These calculated values have been blurred a little, so none is exact.

Note that the approximate HSE06 hybrid DFT metastable Ec − ε(-/2-) for Al on Si's site next to As on Si's site in α-quartz SiO2 (P3221) is about 2.5 eV.
Within the approximate r2SCAN (Ansatz, on VASP's structure) approximation, the electron Schottky barrier shift ΔφBn for B substituting for Si in plane 3 (site 2, 4 Si neighbors) at the a-Hf0.50Si0.50/Si interface, sample 1 takes the value about 0.53 eV.
Approximate HSE06 hybrid DFT puts the Ec − ε(+/0) for a Ti–Zn defect pair (TiAl–ZnAl) in 2H-aluminum nitride at about 4.99 eV.
Modelling a Nb–F defect pair (Nb_Zr–F_i) in baddeleyite (zirconia) (remark: Nb_Zr–F_i(+2) can rearrange into a lower defect; Nb_Zr–F_i(+2) is lower with its parts further apart; Nb_Zr–F_i can rearrange into a lower defect; the host may rearrange around Nb_Zr–F_i(+2)) with approximate HSE06 hybrid DFT, one finds that the ε(2+/+) − Ev is 0.44 eV.
Q: What is the approximate HSE06 hybrid DFT Eb for neutral defects (energy released on pairing) for a Cl–vacancy defect pair (ClSe–VZn) in cubic zinc selenide? A: 2.54 eV.
If approximate r2SCAN meta-GGA is used for Hg in the Pt matrix (T = 500 K), the resulting ΔG_seg at grain boundaries is about -0.3 eV.
Density functional theory with approximate HSE06 hybrid DFT puts the metastable Ec − ε(+/0) for an In–vacancy defect pair (InSn–VO) in α-tin monoxide at about 0.4 eV.
Turning to C replacing As or P at the interface of In0.5Al0.5As grown on InP(001) (0.72×10¹⁴ atoms/cm²), the approximate r2SCAN meta-GGA energy of segregation to the interface from within InP amounts to -0.24 eV.
Going by approximate r2SCAN meta-GGA, the 3D migration energy Em (upper bound) for Ga migration by the vacancy mechanism in TiO2 (P42/mnm, rutile, on Ti's site, paired with a vacancy of Ti, charge -5) (remark: The guest and the vacancy have formal charges of one sign, so they may repel, and be kept together only by the definition) should be 2.03 eV.
Approximate r2SCAN meta-GGA | Te in the Au matrix (T = 700 K) | ΔG_seg at grain boundaries | about -0.2 eV
At the approximate HSE06 hybrid DFT level, the Eb for neutral defects (energy released on pairing) for S on As's site next to a vacancy of As in CuAu-I ordered InGaAs2 (P-4m2, an ordered alloy) is -0.12 eV.
We report the approximate r2SCAN meta-GGA Em (3D) for K diffusing interstitially in fluorite-type calcium fluoride (q = +1) as about 2.15 eV.
Note that the approximate r2SCAN meta-GGA ε(3+/+) − Ev for a Sn–H defect pair (Sn_Zn–H_i) in B4 zinc oxide (remark: Sn_Zn–H_i(+3) is lower with its parts further apart) is about 0.8 eV.
In the approximate HSE06 hybrid DFT description of a Lu–N defect pair (LuHf–NO) in monoclinic hafnium oxide (P21/c) (remark: the host may rearrange around Lu_Hf–N_O(+5); Lu_Hf–N_O(+5) may not be converged; the host may rearrange around Lu_Hf–N_O(+4)), the ε(5+/4+) − Ev is about 0.1 eV.
Within approximate r2SCAN (VASP, on a learned potential's structure, mesh ang: 24), the E_seg per defect for the Σ5(310) GB of Ir with the loose-site Ir atom replaced by S comes to -2.1 eV.
Property: maximum E_saddle among steps that move the dopant; system: migration of the Cl_O–V_O pair in α-quartz germanium dioxide (q = +1); approximate HSE06 hybrid DFT value: 4.1 eV.
